Estimated by a model fitted to DFT

| Compound | Symmetry | System | Functional | Result |
|---|---|---|---|---|
| zinc-blende GaP | - | Be interstitial directly beside the Co interstitial | estimated HSE06 | binding energy (positive if they attract) (Be_i(0) + Co_i(-1) → Be_i–Co_i(-1)) 0.56 eV |
| β-Ga2O3 | - | Zn_Ga-O_i pair | ML-HSE06 | fixed-charge binding energy for Zn_Ga(+1) + O_i(+1) → Zn_Ga–O_i(+2) 0.43 eV |
| In0.5Ga0.5As, with In and Ga in alternate (001) planes (the real alloy is mostly random) | - | complex of a Cl atom occupying an As site and a F atom at an interstitial site | ML-predicted HSE06 | binding energy of the neutral pair 1.57 eV |
| diamond cubic Si | Fd-3m | substitutional vanadium atom next to a Mn interstitial defect | ML-estimated HSE06 hybrid DFT | pairing energy (energy cost of separating the pair) for vanadium_Si (q = 0) + Mn_i (q = +1) -> (vanadium_Si-Mn_i) (q = +1) 1.16 eV |
| wurtzite GaN | P63mc | nearest-neighbour configuration of Te at a site normally held by N and Re on the Ga sublattice | ML-HSE06 | binding energy of the pair in charge state +2 -0.11 eV |
| β-Si3N4 | - | Ge_Si-Mn_Si pair | surrogate HSE06 | energy released by the reaction Ge_Si(0) + Mn_Si(+1) → Ge_Si–Mn_Si(+1) 0.02 eV |
| zircon-type HfSiO4 | - | Sb_Hf-Ti_Hf pair | ML-estimated HSE06 | Fermi-level-dependent binding energy at mid-gap 0.19 eV |
| bixbyite In2O3 | - | complex of an Al_In substitution and substitutional Ba on the In sublattice | surrogate HSE06 | binding energy (attraction positive) for Al_In(0) + Ba_In(+1) → Al_In–Ba_In(+1) 0.81 eV |
| InGaZnO4 | P2/m | F_O-Na_In complex, an ordered alloy | ML-estimated HSE06 | binding energy (positive if they attract) (F_O(+1) + Na_In(-1) → F_O–Na_In(0)) 0.91 eV |
| HfZrO4 | Pc | Cu at an interstitial site adjacent to Ga on the Zr sublattice, an ordered alloy | ML-estimated HSE06 | binding energy (Fermi level at the conduction band's bottom) 0.22 eV |
| germanium | - | Sb at a Ge site beside substitutional Au on the Ge sublattice | ML-predicted HSE06 | pair binding energy (Au_Ge(-2) + Sb_Ge(+1) → Au_Ge–Sb_Ge(-1)) 0.78 eV |
| wurtzite BeO | P63mc | Ag_Be-Cr_i complex | ML-predicted HSE06 | pair binding energy at total charge -3 0.02 eV |
| hexagonal La2O3 | - | F_O-Re_La pair | surrogate HSE06 | stabilization energy of the pair in F_O(+1) + Re_La(-3) → F_O–Re_La(-2) 0.68 eV |
| cuprite Cu2O | - | interstitial C and substitutional Zn on the Cu site side by side | ML-HSE06 | binding energy (positive if they attract) (Zn_Cu(+1) + C_i(0) → Zn_Cu–C_i(+1)) 0.62 eV |
| zinc-blende InP | - | Ag_In-Fe_i complex | ML-predicted HSE06 | pair binding energy at total charge -1 0.99 eV |
| 4H-SiC | - | vacancy on the C site next to an extra, interstitial F atom | estimated HSE06 | charge-conserving binding energy for v_C(+1) + F_i(+1) → v_C–F_i(+2) 3.11 eV |
| monoclinic HfO2 | - | nearest-neighbor pair of a N_i interstitial and an extra, interstitial Cu atom | ML-estimated HSE06 | reaction energy gain for Cu_i(+1) + N_i(+1) → Cu_i–N_i(+2) 0.48 eV |
| α-quartz SiO2 | - | F on O's site next to interstitial K | ML-predicted HSE06 | binding energy at E_F = the conduction band's bottom 0 eV |
| wurtzite ZnO | P63mc | complex of In at a Zn site and a Zn atom at an interstitial site | ML-predicted HSE06 | binding energy (positive if they attract) (Fermi level at the conduction band's bottom) -0.5 eV |
| zinc-blende GaAs | F-43m | Na_i defect and Zn occupying one Ga site side by side | estimated HSE06 | fixed-charge binding energy (q = 0) 0.4 eV |
| sinoite (Si2N2O) | - | first-neighbour pair formed by a single P atom replacing O and the Na_Si substitutional defect | ML-HSE06 | pair binding energy at total charge 0 3.86 eV |
| quartz-type GeO2 | - | Ga on Ge's site next to Te on O's site | estimated HSE06 | binding energy (positive if they attract) (Ga_Ge(0) + Te_O(+2) → Ga_Ge–Te_O(+2)) 3.08 eV |
| rock-salt MgO | - | niobium at a magnesium site next to an iron atom at an interstitial site | ML-HSE06 | binding energy for E_F pinned at the conduction band's bottom 1.05 eV |
| tetragonal SrTiO3 | - | Nb on the Sr sublattice as a nearest neighbour of Cu at a site normally held by Ti | surrogate HSE06 | complex binding energy, Cu_Ti(+1) + Nb_Sr(+3) → Cu_Ti–Nb_Sr(+4) 0.24 eV |